Estimates, from a fitted model

Columns: ML-estimated thermal conductivity [W m⁻¹ K⁻¹]; ML-estimated bulk modulus [GPa]; ML-estimated highest phonon frequency ω_max [cm⁻¹]
KCr2In3H6S0.2O13.8 is 2.31 44.4 2320
Mn6SnW2Ag8O18 is 1.10 108 717
NaLuC4O8 is 2.27 46.5 1786
K3BiCl6 is 0.59 15.3 254
GdCuSeO is 2.04 90 471
Al0.02AsGa0.98 is 20.8 74 314
LiCr2BiO8 is 1.68 74 908
BeFe1.93Cr0.07O4 (#62) is 8.6 187 853
CrNiSb is 15.1 110 257
LiGaSi3O8 is 3.02 76 1172
LaSb0.3P0.7 is 2.31 76 253
Sr4Zr3O10 is 2.96 142 742
ScAgSe2 is 1.08 61 246
Ca4Zr3S10 is 1.74 67 384
CeHf4As12 (Im-3) is 2.95 106 260
CsCo3Br6Cl is 0.79 14.7 294